Estimates, from a fitted model

# ML-estimated bulk modulus B [GPa]; ML-estimated highest Raman-active frequency [cm⁻¹]; ML-estimated volume per atom [Å³]; ML-estimated heat of formation [eV/atom]
NiCs6Cl8, 15 228 36 -1.99
NbNCl, 50 713 16.7 -1.37
MnAsSe3, 33 292 24 -0.42
Ba3MoNb0.25Ta0.75O8.5, 73 933 15.1 -2.99
YAg2, 77 166 21 -0.29
GaMn2N, 130 559 11.7 -0.42
Al8Mg3H30, 21 2073 12.4 -0.07
I41/a Sr3BaSiN4, 74 876 18.5 -1.09
Pt3SrB, 150 534 16.1 -0.71
B0.95Al0.05N, 220 1318 8.1 -1.32
P4/nmm SnCeO, 71 401 22 -2.40
Al0.15HFe0.85O2, 140 1877 8.7 -1.62
GaW, 210 281 15.2 -0.03
AlSr2Ge3, 51 329 25 -0.54
Gd3ZnB3Br2O15, 90 1195 12.7 -2.36
TiCO4, 55 1601 11.3 -2.33